Values estimated by a neural network for possibly hypothetical materials (not first-principles results).

Compound  Space group  Functional  Remark  Result
Hg₃AlAsTe₃  #31  ML-HSEsol  -  static dielectric constant 17.6
a-(Hf₀.₅₄Ge₀.₄₆)O₂  -  ML-r2SCAN with HSE06's shift  a learned potential made the glass; this method failed a lab check  predicted Tauc gap 5.11 eV
Mg₂SnO₄  #139  ML-r2SCANh  -  electronic permittivity 3.31
amorphous B73Ca16Ge11 oxide  -  ML-r2SCAN with HSE06's shift  a learned potential made the glass; this method failed a lab check  predicted Tauc gap 6.32 eV
TbPO₄·2H₂O(10-2) surface  #14  ML-r2SCAN  -  surface energy 0.53 J/m²
BaTmAu₂  #225  ML-r2SCAN  -  shear modulus 19.1 GPa
Y₃Ga₃Ir₂O₁₂  #230  ML-r2SCAN  -  bulk modulus 182 GPa
InₓAl₁₋ₓP (x = 0.8125)/InSb interface on In₀.₇₅Al₀.₂₅As(001)  -  ML-HSE06 with spin–orbit coupling  this method failed a lab check  electron barrier from the first layer into the second 0.00 eV